Crystal, Space group, Theory, Remark, Result
rhombohedral TaSb7Se13, No. 160, ML-r²SCAN+rVV10, -, mh* 0.71 m_e
rhombohedral La6TeO12 (01-12) surface, No. 148, ML-r2SCAN meta-GGA, -, ionization potential 4.67 eV
orthorhombic Ba2ZnAs2(110)/orthorhombic Sb2S3(100) interface, -, ML-r²SCAN+rVV10, this method failed a lab check, separation work 0.58 J m-2
amorphous Ga20S69Se11, -, ML-HSE06 hybrid DFT, a learned potential made the glass, predicted electronic band gap ignoring tail states 2.16 eV
monoclinic CoEr2Si2, No. 12, ML-r2SCAN meta-GGA, -, modulus of rigidity (G) 75 GPa
Sc4InGa10Al, P3m1, ML-r2SCAN meta-GGA, -, predicted energy band gap 0.00 eV
Cd0.6875Zn0.3125Se–Al0.75Ga0.25As0.1875Sb0.8125 heterointerface (substrate: InP(001)), -, ML-HSE06+SOC, this method failed a lab check, conduction-band edge of the second layer above that of the first layer 0.94 eV
tetragonal Re2AgN4, No. 121, ML-r2SCAN meta-GGA, -, predicted energy band gap 0.00 eV
amorphous Ti64Ge36 oxide, -, ML-r²SCAN+rVV10, a learned potential made the glass, ρ 3.93 g/cm^3
orthorhombic Al2Si2O7, No. 41, ML-r2SCAN meta-GGA, -, static dielectric constant ε0 5.19
HfMgOx glass (Hf:Mg = 92:8), -, ML-r²SCAN with HSE06's shift, a learned potential made the glass; this method failed a lab check, predicted Tauc gap energy ET 5.50 eV
rhombohedral ScYN2, No. 166, ML-r²SCANh, without LO-TO splitting, highest-frequency Γ mode without LO–TO splitting 583 cm^-1